These calculated values have been blurred a little, so none is exact

The complex formed by a silicon atom occupying a hafnium lattice site and an aluminum atom occupying a zirconium lattice site in HfZrO4 in Pc, #7 (modeled as an ordered alloy) was studied in approximate HSE, where its complex binding energy for (Al(Zr)–Si(Hf))′ from Al(Zr)′ + Si(Hf)^× (energy cost of separating the pair) equals 0.46 eV.

Within approximate HSE, the complex formed by an yttrium atom occupying a zirconium lattice site and a nitrogen atom occupying an oxygen lattice site in zircon (ZrSiO4) is found to have a complex binding energy for neutral pair from neutral constituents (energy cost of separating the pair) of 1.64 eV.

Within approximate HSE, the complex formed by the germanium vacancy and a boron atom occupying a germanium lattice site in zinc-blende SiGe (modeled as an ordered alloy) (remark: B_Ge–v_Ge(0) can rearrange into a lower defect; B_Ge–v_Ge(-1) can rearrange into a lower defect) is found to have a transition level ε(−/0) measured down from the CBM of 0.71 eV.

Within approximate HSE, the complex formed by the nitrogen vacancy and an aluminum atom occupying a silicon lattice site in beta-Si3N4 is found to have a transition level ε(0/2+) measured from the VBM of 1.09 eV.

W(i) diffusion in anatase TiO2 in I41/amd, #141 (q=+6) was studied in approximate r²SCAN (remark: In r2SCAN a form with the displaced host atom further from the guest, or the host further rearranged, lies up to 0.5 eV below the lowest compact form), where its migration barrier for 3D percolation equals 2.35 eV.

Within approximate r²SCAN, tantalum-vacancy-assisted migration of tantalum-site aluminum in rock-salt TaC in Fm-3m, #225 (remark: The lowest form has the vacancy as far from the guest as the definition allows, so they may repel, and be kept together only by the definition) is found to have a migration barrier for 3D percolation of 5.27 eV.

Within approximate HSE, the complex formed by hydrogen at an interstitial site and a magnesium atom occupying an aluminum lattice site in wurtzite AlN is found to have a complex binding energy for neutral pair from neutral constituents (energy cost of separating the pair) of 4.49 eV.

Within approximate HSE, the complex formed by a phosphorus atom occupying a carbon lattice site and a boron atom occupying a silicon lattice site in 4H-SiC (remark: B_Si–P_C(+1) can rearrange into a lower defect; B_Si–P_C(0) can rearrange into a lower defect; at or just beyond a band edge in HSE06) is found to have a transition level ε(0/+) measured from the VBM of -0.2 eV.

Within approximate HSE, the complex formed by an yttrium atom occupying an aluminum lattice site and a nitrogen atom occupying an oxygen lattice site in α-Al2O3 is found to have a complex binding energy for (N(O)–Y(Al))^× from N(O)^× + Y(Al)^× (energy cost of separating the pair) of 0.28 eV.

Within approximate HSE, the complex formed by the gallium vacancy and a sulfur atom occupying a phosphorus lattice site in zinc-blende GaP (remark: v_Ga can rearrange into a lower defect) is found to have a complex binding energy for (S(P)–V(Ga))^× from S(P)^• + V(Ga)′ (energy cost of separating the pair) of 1.09 eV.

Within approximate HSE, the complex formed by hydrogen at an interstitial site and a titanium atom occupying a hafnium lattice site in monoclinic HfO2 in P21/c, #14 is found to have a complex binding energy for (Ti(Hf)–H(i))′′ from Ti(Hf)′ + H(i)′ (energy cost of separating the pair) of -0.2 eV.

The complex formed by fluorine at an interstitial site and a nitrogen atom occupying an oxygen lattice site in InGaZnO4 in P2/m, #10 (modeled as an ordered alloy) was studied in approximate HSE (remark: N_O–F_i(+2) can rearrange into a lower defect; N_O–F_i can rearrange into a lower defect; the host may rearrange around N_O(+3); N_O(+3) may not be converged; F_i can rearrange into a lower defect), where its complex binding energy for (N(O)–F(i))^•• from N(O)^••• + F(i)′ (energy cost of separating the pair) equals 1.65 eV.

Within approximate HSE, the complex formed by chromium at an interstitial site and a substitutional zinc dopant in diamond cubic Si is found to have a complex binding energy for (Zn(Si)–Cr(i))^× from Zn(Si)′ + Cr(i)^• (energy cost of separating the pair) of 1.53 eV.

Within approximate HSE, Ca on Zr's site next to Sr on Zr's site in monoclinic ZrO2 in P21/c is found to have a complex binding energy for Fermi level at the conduction band minimum (energy cost of separating the pair) of -0.41 eV.

Within approximate HSE, N on O's site next to a vacancy of O in alpha-quartz GeO2 in P3121 (remark: N_O–v_O(-1) has rearranged away from the named sites) is found to have a complex binding energy for Fermi level at the conduction band minimum (energy cost of separating the pair) of 0.96 eV.

Sb migration by the interstitial mechanism in LaAlO3 in R-3c (rhombohedral, charge +3) was studied in approximate r²SCAN, where its migration barrier for 3D percolation equals 1.82 eV.